Machine-learning estimates, not calculations

We ran ML-predicted HSE06 on the nearest-neighbour pair of the Mn-on-Hf substitution and the Sc_Hf substitutional defect in monoclinic HfO2 and found that its binding energy (positive if they attract) (Mn_Hf(-3) + Sc_Hf(-1) → Mn_Hf–Sc_Hf(-4)) is -0.54 eV.
When Cu replacing a Si atom paired with interstitial Cl in diamond cubic Si is calculated with ML-HSE06, the charge-neutral pair binding energy is 1.97 eV.